Estimates, from a fitted model

For each compound: ML-estimated band gap [eV]; ML-estimated modulus of rigidity [GPa]; ML-estimated volume per atom V₀ [Å³/atom]; ML-estimated Debye temperature θ_D [K]
Mn2NiCoO6: 1.37, 76, 9.7, 540
ScCoBHO5: 2.90, 72, 9.0, 620
ZnGaSiN3: 4.03, 116, 10.8, 680
Sr3Li3Sb3W2S13: 1.92, 17.5, 24, 230
Rb6Na3Ce2InCl18: 3.39, 10.1, 31, 200
Al2(AsO4)(OH)3: 6.03, 54, 9.5, 600
Cs4InPCl12: 3.94, 5.3, 31, 130
Se0.8S0.2 (P3_121, No. 152): 1.94, 10.2, 26, 160
K3LaCl6 (Fm-3m, No. 225): 6.41, 7.9, 33, 190
Ag6ZnSe4 (P6_3mc, No. 186): 0.92, 15.0, 22, 170
Nd0.99Tb0.01H5Se2O8: 5.01, 17.3, 11.8, 300
KAlS2: 4.48, 12.0, 25, 260
RbYTe3O8: 3.51, 20.6, 17.4, 240
CsDyZn0.9Mg0.1S3: 3.23, 19.6, 27, 220
Ga1.24Fe0.76O3: 2.46, 81, 10.4, 580
CsBiBr4: 2.83, 5.6, 39, 110